Estimates, from a fitted model

Columns: ML-estimated Young modulus [GPa]; ML-estimated formation enthalpy [eV/atom]
Er$_{0.647}$Dy$_{0.02}$Yb$_{0.667}$Ce$_{0.667}$Se$_2$O$_7$ | 100 -2.40
Br$_2$MoO$_5$Sn$_3$ | 42 -1.56
Ti0.41W0.59C | 516 -0.52
HC$_{0.147}$N$_{0.833}$ | 18 -0.02
La$_4$SiGeSe$_9$ | 68 -1.66
Ta$_2$AlN | 280 -0.77
Ti2V2F3N | 170 -2.24
Sr$_2$Al | 28 -0.15
CeFeSb3 | 100 -0.59
Hf2Sm2O7 | 240 -3.84
NbN$_{0.0435}$C$_{0.8265}$ | 420 -0.71
In21H22N2O | 36 0.06
Ga$_4$N | 120 -0.11
Ti2V2C3O | 400 -1.23
Cu$_5$Au$_8$ | 100 -0.06
Tm2Zr2O7 | 240 -3.84